Surrogate-model predictions

When the I41md tantalum arsenide (001)/P21/c Pt5Se4 (001) interface is calculated with surrogate r2SCAN+rVV10, the work of separation is 3.08 J/m². We ran surrogate r2SCAN+rVV10 on Fm-3m Cs2TeCl6(111) on P21/m V2O5(001) and found that its work of separation is 0.21 J/m². We ran surrogate r2SCAN+rVV10 on I4/mcm TiSb2(101) on Pm-3m HoRh(100) and found that its work of separation is 3.12 J/m². We ran surrogate r2SCAN+rVV10 on I41/amd YSi2(103) on P63/mmc Ta2AlC(0001) and found that its work of separation is 3.96 J/m². We ran surrogate r2SCAN+rVV10 on Immm CsS(011) on R-3m BaNiF6(11-20) and found that its work of separation is 0.79 J/m². We ran surrogate r2SCAN+rVV10 on the Pnma SrCaSi (001)/P-3m1 AgScSe2 (10-14) interface and found that its work of separation is 1.45 J/m². We ran surrogate r2SCAN+rVV10 on the P6/mmm CoSn (0001)/Fm-3m palladium (111) interface and found that its work of separation is 3.73 J/m². We ran surrogate r2SCAN+rVV10 on the I4/mcm pentaniobium trisilicide (101)/Fm-3m titanium carbide (100) interface and found that its work of separation is 2.83 J/m².